Rough figures, taken from calculations and perturbed at random

[approximate HSE06 hybrid DFT] B1 MgO, B_Mg-H_i associate: binding energy (positive if they attract) (Fermi level at mid-gap) = 0.72 eV